Estimates, from a fitted model

# ML-estimated Poisson ratio; ML-estimated Debye temperature Θ_D [K]
Zr0.96Dy0.04C0.96 = 0.19 683
TbCu3Te4 = 0.34 183
Rb3HgBr5 = 0.31 107
Eu3Zr2PdH2 = 0.27 205